Surrogate-model predictions for known or invented materials (not simulated directly)

compound & symmetry & method & spectral extent of optical hyperbolicity [eV] \\
\hline
Sr₂Ba₆GeP & No. 166 & ML-r2SCAN & 0.00 \\